Calculated results with some random noise added

Crystal	Symmetry	System	Theory	Remark	Association energy for (Sn_Hf–N_i)^1- formed from Sn_Hf^0 + N_i^1- (isolated defects minus complex) [eV]
monoclinic HfO2	P2_1/c, monoclinic	Sn–N complex (Sn_Hf–N_i)	approximate DFT-HSE06	N_i can rearrange into a lower defect	0.42